Machine-learning estimates, not calculations

estimated r2SCAN predicts that beryllium migration by the interstitial mechanism in Cu2O in Pn-3m (cuprite, charge +2) has an activation energy for migration of 0.64 eV.
ML-r2SCAN predicts that mobile interstitial Br [+1] in SiO2 in P3221 (α-quartz) has a migration enthalpy of 0.54 eV.
ML-predicted r2SCAN gives the P_Al–V_Al complex with charge -1 in AlAs in F-43m (zinc-blende) a diffusion barrier of 2.71 eV.
estimated r2SCAN gives Ta interstitial, q = +2 in β-Ga2O3 a long-range migration barrier of 1.22 eV.
ML-r2SCAN predicts that interstitial Br carrying total charge -1 in zinc-blende BAs has a long-range migration barrier of 1.48 eV.
ML-predicted HSE06 gives Co atom at an interstitial site [-1] in SiC in P63mc (4H) a migration barrier of 1.79 eV.
surrogate r2SCAN predicts that Sr migration by the vacancy mechanism in AlN in P63mc (wurtzite, on Al's site, paired with a vacancy of Al, charge -4) has a migration energy of 2.97 eV.
ML-estimated HSE06 gives In migration by the vacancy mechanism in ZnO in P63mc (wurtzite, on Zn's site, paired with a vacancy of Zn, charge -1) a migration energy of 1.27 eV.
ML-predicted r2SCAN predicts that Pd(Ti) diffusing via V(Ti) in rock-salt TiC has a long-range migration barrier of 4.74 eV.
ML-r2SCAN predicts that Ru(i) with charge +4 in HfO2 in Pca21 (polar orthorhombic) has a hopping barrier for long-range diffusion of 3.14 eV.
ML-predicted r2SCAN gives interstitially diffusing Si in charge state +2 in SrTiO3 (tetragonal) an energy barrier for diffusion (excluding formation) of 1.25 eV.
ML-HSE06 gives vacancy-assisted Cd on Ga sites (with V_Ga) carrying total charge -3 in GaN in P63mc (wurtzite) a migration barrier of 2.3 eV.
ML-r2SCAN predicts that diffusing Hf interstitials in the 0 charge state in Al2O3 in C2/m (θ-phase) has a migration energy of 1.09 eV.
ML-r2SCAN gives Zn migration by the interstitial mechanism in C in Fd-3m (diamond-cubic, charge 0) a migration barrier of 2.59 eV.
ML-predicted HSE06 predicts that Ta(i) in charge state +2 in GaSb in F-43m (zinc-blende) has a migration barrier of 1.64 eV.
ML-estimated r2SCAN gives interstitial Bi atoms, q = +1 in HfZrO4 (ordered ferroelectric) an energy barrier for diffusion (excluding formation) of 1.25 eV.